Estimates for ideal, clean interfaces

Calculations on YGe3 (021) covered by iridium (100) with ML-predicted r2SCAN+rVV10 yield a work of separation of 4.4 J/m².

With ML-predicted r2SCAN+rVV10, we obtain for copper germanium sulfide (010) covered by cobalt monosilicide (110) (remark: this method failed a lab check: work of separation) a work of separation of 1.36 J/m².

Calculations on gallium arsenide (110) covered by tin (110) with ML-predicted r2SCAN+rVV10 (remark: this method failed a lab check: work of separation) yield a work of separation of 0.78 J/m².

Calculations on P-421m BaSe3(100) on P63/mmc GaS(0001) with ML-predicted r2SCAN+rVV10 yield a work of separation of 0.19 J/m².

Calculations on Ba4As2O (110) covered by dinickel silicide (101) with ML-predicted r2SCAN+rVV10 (remark: this method failed a lab check: work of separation) yield a work of separation of 1.22 J/m².

With ML-predicted r2SCAN+rVV10, we obtain for Pm-3m YbHg(110) on Im-3m Cr(100) a work of separation of 1.92 J/m².

Calculations on Rb2PtS2 (011) covered by platinum (111) with ML-predicted r2SCAN+rVV10 (remark: this method failed a lab check: work of separation) yield a work of separation of 0.99 J/m².

Calculations on BaCu2S2 (001) covered by PtIn2 (111) with ML-predicted r2SCAN+rVV10 (remark: this method failed a lab check: work of separation) yield a work of separation of 1.49 J/m².